# Predictions of a model fitted to DFT for possibly hypothetical materials

According to ML-r²SCAN+rVV10 with HSE06 band edges, RuAs2(010) covered by InGaAs2(100) [zincblende (110)], coincidence cell 2 has a barrier height for holes going from InGaAs2 to RuAs2 of 0.50 eV.
At the ML-r²SCAN+rVV10 with HSE06 band edges level, P21/c Bi2O3(10-1) on Fddd RuAl2(111) shows a barrier height for holes going from Bi2O3 to RuAl2 of -2.60 eV.
At the ML-r²SCAN+rVV10 with HSE06 band edges level, Xe(111) covered by LiCl(100) shows a barrier height for holes going from LiCl to Xe of 0.13 eV.
At the ML-r²SCAN+rVV10 with HSE06 band edges level, Na2Te(111) covered by hexagonal CdS(10-10) shows a barrier height for holes going from CdS to Na2Te of -0.42 eV.
At the ML-r²SCAN+rVV10 with HSE06 band edges level, P-3m1 CaMg2Sb2(0001) on Pnnm InS(010) shows a barrier height for holes going from CaMg2Sb2 to InS of 1.07 eV.
At the ML-r²SCAN+rVV10 with HSE06 band edges level, SnO2(110) covered by BP(100), coincidence cell 2 shows a barrier height for holes going from BP to SnO2 of 2.67 eV.
At the ML-r²SCAN+rVV10 with HSE06 band edges level, CdTe(110) covered by Ba2ZnSb2(110) shows a barrier height for holes going from Ba2ZnSb2 to CdTe of 1.11 eV.
At the ML-r²SCAN+rVV10 with HSE06 band edges level, CuInS2(101) covered by PrCuS2(001) (remark: 4f levels left out) shows a barrier height for holes going from PrCuS2 to CuInS2 of -0.14 eV.
At the ML-r²SCAN+rVV10 with HSE06 band edges level, KPrO2(10-14) covered by ZnO(10-10) (remark: 4f levels left out) shows a barrier height for holes going from ZnO to KPrO2 of 0.14 eV.
At the ML-r²SCAN+rVV10 with HSE06 band edges level, R3m ZrCl2(0001) on I41/a SrZnF4(101) shows a barrier height for holes going from ZrCl2 to SrZnF4 of 4.64 eV.
According to ML-r²SCAN+rVV10 with HSE06 band edges, Ca4Sb2O(001) covered by RbIO3(11-20) has a barrier height for holes going from RbIO3 to Ca4Sb2O of -3.45 eV.
According to ML-r²SCAN+rVV10 with HSE06 band edges, rhombohedral BaTiO3(11-20) covered by Cu3VS4(100) has a barrier height for holes going from Cu3VS4 to BaTiO3 of 1.79 eV.
At the ML-r²SCAN+rVV10 with HSE06 band edges level, MgB4(001) covered by TlBr(110) shows a barrier height for holes going from TlBr to MgB4 of -2.06 eV.
According to ML-r²SCAN+rVV10 with HSE06 band edges, GdTaO4(010) covered by MgF2(100) (remark: 4f levels left out) has a barrier height for holes going from MgF2 to GdTaO4 of -2.59 eV.
According to ML-r²SCAN+rVV10 with HSE06 band edges, AgInS2(110) covered by AlF3(10-14) has a barrier height for holes going from AlF3 to AgInS2 of -5.95 eV.
According to ML-r²SCAN+rVV10 with HSE06 band edges, Pnma SrSnO3(010) on F-43m AlAs(110) has a barrier height for holes going from SrSnO3 to AlAs of -2.58 eV.
At the ML-r²SCAN+rVV10 with HSE06 band edges level, P42/nmc ZrO2(100) on P-43m Cu3VSe4(110), fit 2 shows a barrier height for holes going from ZrO2 to Cu3VSe4 of -2.84 eV.
According to ML-r²SCAN+rVV10 with HSE06 band edges, R-3m NaInS2(10-11) on Fm-3m SrF2(110), fit 2 has a barrier height for holes going from NaInS2 to SrF2 of 3.46 eV.
According to ML-r²SCAN+rVV10 with HSE06 band edges, InP(100) covered by PrScO3(100) (remark: 4f levels left out) has a barrier height for holes going from PrScO3 to InP of -2.60 eV.
At the ML-r²SCAN+rVV10 with HSE06 band edges level, CaCN2(01-12) covered by CuInO2(11-20) shows a barrier height for holes going from CuInO2 to CaCN2 of 0.76 eV.
At the ML-r²SCAN+rVV10 with HSE06 band edges level, cubic C(110) covered by K3Sb(0001), coincidence cell 2 shows a barrier height for holes going from K3Sb to C of 1.42 eV.
According to ML-r²SCAN+rVV10 with HSE06 band edges, Fm-3m NiO(100) on P3121 Se(10-10) has a barrier height for holes going from NiO to Se of -0.35 eV.
At the ML-r²SCAN+rVV10 with HSE06 band edges level, cubic CuI(110) covered by cubic CsPbBr3(110) shows a barrier height for holes going from CsPbBr3 to CuI of -0.29 eV.
At the ML-r²SCAN+rVV10 with HSE06 band edges level, P63mc PbI2(0001) [4H polytype] on R-3m MgB9N(10-11) shows a barrier height for holes going from PbI2 to MgB9N of -1.43 eV.
At the ML-r²SCAN+rVV10 with HSE06 band edges level, hexagonal CdSe(10-10) covered by YF3(101) shows a barrier height for holes going from YF3 to CdSe of -5.06 eV.
According to ML-r²SCAN+rVV10 with HSE06 band edges, K2PtS2(011) covered by GaSb(110) has a barrier height for holes going from GaSb to K2PtS2 of 0.45 eV.
According to ML-r²SCAN+rVV10 with HSE06 band edges, BaO(100) covered by Ba2PCl(0001) has a barrier height for holes going from Ba2PCl to BaO of 0.13 eV.
At the ML-r²SCAN+rVV10 with HSE06 band edges level, Cs2O(0001) covered by Li3Sb(110) shows a barrier height for holes going from Li3Sb to Cs2O of -0.38 eV.
According to ML-r²SCAN+rVV10 with HSE06 band edges, Ge(100) covered by SnF4(001), coincidence cell 2 has a barrier height for holes going from SnF4 to Ge of -5.56 eV.
According to ML-r²SCAN+rVV10 with HSE06 band edges, R-3m AgScO2(01-12) on P4/nmm SnO(001) has a barrier height for holes going from AgScO2 to SnO of -1.54 eV.
At the ML-r²SCAN+rVV10 with HSE06 band edges level, AgYO2(01-12) [R-3m] covered by MgAl2O4(100) shows a barrier height for holes going from MgAl2O4 to AgYO2 of -1.80 eV.
At the ML-r²SCAN+rVV10 with HSE06 band edges level, monoclinic BiVO4(11-1) covered by CdF2(110), coincidence cell 2 shows a barrier height for holes going from CdF2 to BiVO4 of -2.62 eV.